Estimates, from a fitted model

For each compound: ML-estimated zero-frequency dielectric constant; ML-estimated melting point [K]
orthorhombic Li₃.₁Cs₀.₀₂PO₄ (No. 62) 5.9 1397
Sr₃Sb₂NiO₉ 15.1 1996
Ca₂SO₄ 8.6 1467
GaNaSi₃O₈ 6.5 1431
BiKS₂O₈ 18.2 980
Ni₃P₂S₈ 7.9 1051
Ba₂NdO₆Ta 38.9 2655
In₇Cd₂Ti₃Ta₃O₂₆ 49.0 1722